At the ML-r2SCAN+rVV10 level, hexagonal GaS in P6₃/mmc, hexagonal shows a lattice contribution to the thermal conductivity at room temperature (directional average, single isotope per element, r2SCAN + BTE) of 29.5 W/(m K).
At the ML-r2SCAN level, monoclinic Ba₁₃Pu₃VSnN₁₈ in P2₁, monoclinic shows a lattice contribution to the thermal conductivity at room temperature (directional average, single isotope per element, r2SCAN + BTE) of 1.14 W/(m K).
According to ML-r2SCAN, monoclinic Na₄SnFe₂S₆ in C2, monoclinic has a lattice contribution to the thermal conductivity at room temperature (directional average, single isotope per element, r2SCAN + BTE) of 1.10 W/(m K).
According to ML-r2SCAN, monoclinic Na₃ZrO₄ in C2/m, monoclinic (for T = 300 K) has a phonon thermal conductivity of the isotopically pure crystal of 2.94 W/(m K).
According to ML-r2SCAN+U, K3CdNi2F9 in P-3m1 (at 300 K) has a phonon thermal conductivity of the isotopically pure crystal of 1.72 W/(m K).
At the ML-r2SCAN+U level, AlCrSeO6 in P-31c (at 300 K) shows a phonon thermal conductivity of the isotopically pure crystal of 26.9 W/(m K).
According to ML-r2SCAN+rVV10, monoclinic MgAl₂ZnTeSe₄ in P2₁, monoclinic (for T = 300 K) has a phonon thermal conductivity of the isotopically pure crystal of 6.6 W/(m K).
According to ML-r2SCAN+rVV10, monoclinic Na₂FeSnTe₃S in Cm, monoclinic (for T = 300 K) has a phonon thermal conductivity of the isotopically pure crystal of 0.77 W/(m K).